Surrogate-model predictions

formula, theory, remark, separation work [J/m2]
hexagonal C(0001)/tetragonal TiAlN2(001) [rock salt (100)], ML-estimated r2SCAN+rVV10, -, 0.7
hexagonal WB2(10-12)/bcc Cs(111), ML-estimated r2SCAN+rVV10, -, 1
body-centered tetragonal In(001)/rock-salt PaAs(100), ML-estimated r2SCAN+rVV10, -, 1.1
Cmcm CaPtO3(010) on I41/amd GdVO4(100), ML-estimated r2SCAN+rVV10, -, 1.2
cubic Cu3Au(100)/cubic LaTe(100), ML-estimated r2SCAN+rVV10, -, 1.7
cubic LaZn(110)/cubic LuPd(110), ML-estimated r2SCAN+rVV10, -, 2
cubic LaMg(100)/chalcopyrite-type CuPN2(101), ML-estimated r2SCAN+rVV10, this method failed a lab check: work of separation, 3.8
tetragonal PaAs2(001)/C15 MgCu2(100), ML-estimated r2SCAN+rVV10, -, 1.8
CsCl-type SmRh(100)/cubic Ca(100), ML-estimated r2SCAN+rVV10, -, 2.5
cubic LaRh2(110)/pyrochlore La2Zr2O7(110), ML-estimated r2SCAN+rVV10, this method failed a lab check: work of separation, 1.3
cubic ZnS(110)/trigonal SnS2(0001), ML-estimated r2SCAN+rVV10, -, 0.2
Pm-3m HoRh(110) on P6/mmm SrPd5(11-21), ML-estimated r2SCAN+rVV10, -, 3
cubic PtSn2(111)/hexagonal Zr5Si3(0001), ML-estimated r2SCAN+rVV10, -, 2.9
rhombohedral YOF(0001)/cubic Cs2GeF6(111), ML-estimated r2SCAN+rVV10, -, 0.2
ZrSi2-type HfGe2(010)/tetragonal WSi2(110), ML-estimated r2SCAN+rVV10, -, 3.3
half-Heusler YNiSb(110)/cubic Xe(100), ML-estimated r2SCAN+rVV10, -, 0.3
hexagonal Ta4AlC3(0001)/FeB-type ZrGe(010), ML-estimated r2SCAN+rVV10, -, 3.7
R-3m Al4C3(0001) on P-3m1 HfSe2(0001), ML-estimated r2SCAN+rVV10, -, 0.4
D03 LaMg3(100)/orthorhombic Ag2BaSnSe4(001), ML-estimated r2SCAN+rVV10, this method failed a lab check: work of separation, 2.1
cubic TaN(100)/tetragonal Ba2Nb5O9(001), ML-estimated r2SCAN+rVV10, -, 1.4
hexagonal Hf(10-10)/orthorhombic YAlO3(100), ML-estimated r2SCAN+rVV10, this method failed a lab check: work of separation, 2.5
cubic TiW(111) [bcc (111)]/cubic CaF2(110), ML-estimated r2SCAN+rVV10, this method failed a lab check: work of separation, 1.3
tetragonal Mo2B(211)/α-Th(100), ML-estimated r2SCAN+rVV10, -, 3.5
orthorhombic Pt3Ge2(100)/cubic HoTl(110), ML-estimated r2SCAN+rVV10, -, 3.3
P21/c Co2Al9(101) on P63/mmc K3Sb(0001), ML-estimated r2SCAN+rVV10, this method failed a lab check: work of separation, 1.1
hexagonal SrAg5(0001)/trigonal ZrS2(0001), ML-estimated r2SCAN+rVV10, this method failed a lab check: work of separation, 1.1
Pm-3m TiRu(110) on Cmcm NiB(010), ML-estimated r2SCAN+rVV10, -, 4.3
trigonal Sc2C(0001)/cubic LaSn3(100), ML-estimated r2SCAN+rVV10, -, 2.5
I4/mmm NbPd3(001) on P21/c TaON(111), ML-estimated r2SCAN+rVV10, this method failed a lab check: work of separation, 2.8
rhombohedral HgIn(01-12)/SiO2(100) (P4_12_12), ML-estimated r2SCAN+rVV10, this method failed a lab check: work of separation, 1.5
B2 ErMg(110)/cubic Laves phase YPt2(110), ML-estimated r2SCAN+rVV10, -, 3.4
bcc Cs(110)/rhombohedral Ca2PI(10-14), ML-estimated r2SCAN+rVV10, this method failed a lab check: work of separation, 0.3